Surrogate-model predictions

P63mc AlN(10-10) on P-31m Li2ZrF6(10-10) was studied in surrogate r2SCAN+rVV10, where its work of interfacial separation equals 1.4 J m-2.

Pnma Pt2Ge3(001) on P6/mmm LaZn5(10-10) was studied in surrogate r2SCAN+rVV10, where its work of interfacial separation equals 2.5 J m-2.

Within surrogate r2SCAN+rVV10, Pbam Y4C5(110) on Pnma ZrPtGe(100) is found to have a work of interfacial separation of 2.7 J m-2.

Pm-3m VIr3(110) on Pnma Ca3AsN(100) was studied in surrogate r2SCAN+rVV10 (remark: this method failed a lab check: work of separation), where its work of interfacial separation equals 2.6 J m-2.

Within surrogate r2SCAN+rVV10, Fm-3m YB12(111) on P-3m1 Ta2C(0001) is found to have a work of interfacial separation of 8.2 J m-2.

Within surrogate r2SCAN+rVV10, P4/mmm FePt(101) on Pnma Pd3B(010) is found to have a work of interfacial separation of 2.8 J m-2.

Within surrogate r2SCAN+rVV10, Pm-3m Pd3Sn(100) on P63/mmc VP(10-10) is found to have a work of interfacial separation of 3.3 J m-2.

Fm-3m Cu(100) on R-3m BaGeF6(10-10) was studied in surrogate r2SCAN+rVV10 (remark: this method failed a lab check: work of separation), where its work of interfacial separation equals 0.4 J m-2.

Within surrogate r2SCAN+rVV10, P21/c Ca3WO6(10-1) on P-62m CaP(10-10) is found to have a work of interfacial separation of 2.2 J m-2.

Pm-3m Cu3Au(100) on Pm-3m ZrRu(100) was studied in surrogate r2SCAN+rVV10, where its work of interfacial separation equals 3.7 J m-2.

Within surrogate r2SCAN+rVV10, Pm-3m RuAl(111) on I41/amd TbAsO4(100) (remark: this method failed a lab check: work of separation) is found to have a work of interfacial separation of 1.4 J m-2.

P6/mmm ThIr5(0001) on Fm-3m BaO(100) was studied in surrogate r2SCAN+rVV10 (remark: this method failed a lab check: work of separation), where its work of interfacial separation equals 1.5 J m-2.

Pm-3m SrMg(100) on Fm-3m Rb2Se(111) was studied in surrogate r2SCAN+rVV10 (remark: this method failed a lab check: work of separation), where its work of interfacial separation equals 0.5 J m-2.

Within surrogate r2SCAN+rVV10, I4/mcm Zr2Ni(211) on P63/mmc MoTe2(0001) (remark: this method failed a lab check: work of separation) is found to have a work of interfacial separation of 1.4 J m-2.

Within surrogate r2SCAN+rVV10, P63/mmc Be(0001) on Fm-3m MgO(100) (remark: this method failed a lab check: work of separation) is found to have a work of interfacial separation of 0.6 J m-2.

I4/mmm In(110) on P-6m2 MoC(10-10) was studied in surrogate r2SCAN+rVV10, where its work of interfacial separation equals 1.9 J m-2.

Within surrogate r2SCAN+rVV10, I4/mmm VNi3(001) on F-43m GaN(110) (remark: this method failed a lab check: work of separation) is found to have a work of interfacial separation of 3.3 J m-2.

Within surrogate r2SCAN+rVV10, P63/mcm Zr5Al3C(10-10) on Pm-3m KMgH3(100) (remark: this method failed a lab check: work of separation) is found to have a work of interfacial separation of 0.7 J m-2.

I-43m Pd16S7(110) on Im-3m Cs(110) was studied in surrogate r2SCAN+rVV10, where its work of interfacial separation equals 1.3 J m-2.

Within surrogate r2SCAN+rVV10, Pca21 PtGeSe(010) on P-42m AgIn5Se8(001) is found to have a work of interfacial separation of 0.5 J m-2.

Fm-3m Ir(111) on R-3m TlErS2(0001) was studied in surrogate r2SCAN+rVV10 (remark: this method failed a lab check: work of separation), where its work of interfacial separation equals 0.9 J m-2.

Ag(001) in contact with Pd-terminated PdCoO2(0001) was studied in surrogate r2SCAN+rVV10 (remark: this method has passed no lab check, and failed one on pairs that react), where its work of separation (WoS) equals 3.2 J m-2.

Within surrogate r2SCAN+rVV10, Pm-3m HoMg(110) on Cmcm Fe3Al2Si4(021) is found to have a work of interfacial separation of 2.9 J m-2.

Within surrogate r2SCAN+rVV10, Pmmn TaNi3(001) on Pm-3m YbPd(111) is found to have a work of interfacial separation of 3.5 J m-2.